Formula  Symmetry  Method  Remark  Result
BaNi2Cu  R3m  ML-r²SCAN  -  electrical resistivity at 300 K 15.4 micro-ohm cm
glassy tellurium boron aluminum oxide (Te0.51B0.34Al0.15O1.755)  -  ML-r2SCAN with HSE06's shift  a learned potential made the glass; this method failed a lab check  predicted Tauc gap 3.85 eV